Estimates, from a fitted model

Columns: ML-estimated band gap [electron volts]; ML-estimated average volume per atom [Å³]; ML-estimated Debye temperature θ_D [kelvins]
AgSiAlSe4 = 2.90 24.0 230
NdAgO<sub>2</sub> = 3.40 18.19 260
Cr<sub>0.95</sub>Mn<sub>0.05</sub>Br<sub>3</sub> = 1.60 26.3 170
Lu<sub>1.96</sub>Ho<sub>0.04</sub>S<sub>3</sub> = 3.12 23.6 270
Si0.8Ge0.2As = 1.26 22.5 280
Pr0.85Ga0.15In3S6 = 1.33 22.3 270
Mn0.99Cu0.01Te (P63/mmc) = 1.37 25.2 200
Al3.8Ni0.2C3 = 2.12 11.35 790
Ti<sub>6</sub>H<sub>2</sub>S<sub>13</sub> = 0.71 18.70 320
Sm(GaS<sub>2</sub>)<sub>3</sub> = 2.65 21.5 290
SbBrTe = 1.35 31.8 150
AuSm(PS3)2 = 2.16 22.2 210
Cs<sub>2</sub>Pt<sub>3</sub>ZnS<sub>8</sub> = 1.58 24.3 190
KCaPSe4 = 2.67 28.6 190
KIn3As2S10 = 2.39 25.3 210
NaZn<sub>2</sub>GaO<sub>4</sub> = 3.63 12.59 410
PrSiO<sub>3</sub> = 5.30 12.98 460
In8S0.87Te14.13 = 0.98 33.7 160
NiSbS<sub>3</sub> = 1.01 19.63 250
Nd4HgS7 = 2.20 23.0 260
V<sub>1.95</sub>Mo<sub>0.05</sub>O<sub>3</sub> = 0.54 9.95 590
Sc<sub>3</sub>Fe<sub>0.9</sub>Sm<sub>0.1</sub>O<sub>6</sub> = 2.84 11.53 620
RbGa<sub>5</sub>Hg<sub>4</sub>Te<sub>12</sub> = 1.25 32.1 150
Na<sub>2</sub>Ga<sub>2</sub>Sb<sub>2</sub>O<sub>7</sub> (P-3m1, #164) = 3.78 15.55 290